| formula | space group | case | functional | remark | result |
|---|---|---|---|---|---|
| amorphous Zr0.41Pd0.34Ca0.17Ti0.08 | - | - | ML-DFT-r2SCAN | a learned potential made the glass; the modulus is about 15% above a fully relaxed glass's | Young's modulus (Y) 55 GPa |
| InPb/ZrO2 | - | - | ML-DFT-r2SCAN | a learned potential made the glass | unrelaxed interfacial separation energy per unit area 0.3 J/m2 |
| Sr3Zr8Ni11Sn11 | P1 | - | ML-DFT-r2SCAN | without LO-TO splitting | highest-frequency Γ mode without LO–TO splitting 247 cm^-1 |
| Pd8Sn2In | C2/m | - | ML-DFT-r2SCAN | - | estimated Eg 0.0 eV |
| monolayer α-In2Se3 (octahedral In down) on Os(0001) | - | - | ML-r2SCAN+rVV10 | - | unrelaxed separation energy per unit area 2.5 J/m2 |
| hexagonal TaRuSi4 | P6422, hexagonal | - | ML-DFT-r2SCAN | - | modulus of rigidity 134 GPa |
| monoclinic NaFeO2 (31-1) | C2/m, monoclinic | from the bulk band edges | ML-DFT-HSE06 | - | E_vac − E_VBM 5.4 eV |
| monoclinic Ho2Ti2O7 (10-1) | P21/m, monoclinic | - | ML-r2SCAN+rVV10 | - | γ_surf 1.3 J/m2 |
| orthorhombic Nd2Ti3O9 (010) | Pmmm, orthorhombic | - | ML-DFT-r2SCAN | - | γ_surf 1.1 J/m2 |
| orthorhombic BiSbS4 (101) | Ibca, orthorhombic | - | ML-r2SCAN+rVV10 | - | γ_surf 0.3 J/m2 |
| orthorhombic TlCo | Pma2, orthorhombic | - | ML-PBEsol+SOC | - | bulk resistivity at room temperature 39 μΩ cm |
| Co2Si contact on diamond (110) | - | - | ML-r2SCAN with HSE06 band edges | this method failed a lab check | electron barrier height 4.3 eV |
| BaTe (100) on top of Cu2CdSiTe4 (110) | - | - | ML-r2SCAN+rVV10 | this method failed a lab check | work of separation (WoS) 0.5 J/m2 |
| Sr8GeSi2S14 | C2 | - | ML-DFT-r2SCAN | without LO-TO splitting | highest-frequency Γ mode without LO–TO splitting 541 cm^-1 |
| NiSi (011) on top of Cu2CdSiS4 (110) | - | - | ML-r2SCAN+rVV10 | this method failed a lab check | work of separation (WoS) 1.0 J/m2 |
| Ba2ZnSnO5 | Cmc21 | - | ML-DFT-HSE06 | - | high-frequency dielectric constant ε∞ 3.8 |
| interface of AlAs1−xSbx (x = 0.25) with In0.25Al0.625Ga0.125As (substrate: GaAs0.25Sb0.75(001)) | - | - | ML-HSE06+SOC | this method failed a lab check | CBM of In0.25Al0.625Ga0.125As relative to AlAs0.75Sb0.25 -0.1 eV |
| monoclinic C6H16CaO8 | P21/c, monoclinic | - | ML-r2SCAN+rVV10 | - | conduction-band effective mass 4 m_e |
| orthorhombic Ca5La4Sb10 (010) | Cmmm, orthorhombic | - | ML-DFT-PBEsol | - | γ_surf 0.5 J/m2 |
| Bi2Te3 (2L) | - | - | ML-r2SCAN+rVV10 | this method failed a lab check | reversible work of separation per unit interface area 0.30 J/m2 |
| NbTlCo3PO11 | Cc | - | ML-DFT-r2SCAN | - | electronic dielectric permittivity εel (r2SCAN meta-GGA) 6.9 |
| orthorhombic HfTaFeCoAs2 (120) | Pmn21, orthorhombic | - | an ML model of the study of adsorption in HSE06+D4 (starting from r2SCAN's structures) | - | H* adsorption energy ΔE_ads (hybrid DFT, HSE06+D4) -1.4 eV |
| TiSi (110) on top of Cu3Al (001) | - | - | ML-r2SCAN+rVV10 | this method failed a lab check | work of separation (WoS) 2.7 J/m2 |
| orthorhombic Mg3ON2 (010) | Immm, orthorhombic | - | ML-DFT-r2SCAN | - | adsorption energy E_ads of H at the r2SCAN level 0.2 eV |
| monoclinic Sr7Al7Ga7Pt2S31 | P21/m, monoclinic | - | ML-r2SCAN+rVV10 | - | estimated Eg 1.0 eV |
| triclinic LuCe2CrO6 | P1, triclinic | - | ML-r2SCAN+U | - | formation energy per atom -3.5 eV/atom |
| tetragonal ZrTaLi2Ni4Sb4 | I-4, tetragonal | - | ML-DFT-r2SCAN | - | formation energy per atom -0.5 eV/atom |
| amorphous Hf0.81Ba0.14La0.05O1.84 | - | - | ML-r2SCAN+rVV10 | a learned potential made the glass | dens. 8.5 g/cm3 |
| hexagonal V2PdC | P63/mmc, hexagonal | neutral carbon monovacancy, μ_C at the C-rich limit | ML-DFT-r2SCAN | - | formation energy E_f 2.3 eV |
| rhombohedral Ce2H4Se | R-3m, rhombohedral | copper atom occupying a hydrogen lattice site | an ML model of the study of a defect (r2SCAN, against HSE06's band edges, with one trapped carrier's self-interaction removed) | further charges may be stable | defect formation enthalpy at mid-gap EF under the growth conditions most favourable to the defect 1.3 eV |
| Sr9Ca3AlIn3P12 | P-1 | - | ML-r2SCAN+rVV10 | without LO-TO splitting | highest-frequency Γ mode without LO–TO splitting 375 cm^-1 |
| Re (0001) on a quartz-structured SiO2 (0001) substrate | - | - | ML-r2SCAN+rVV10 with HSE06 band edges | - | electron barrier height 2.7 eV |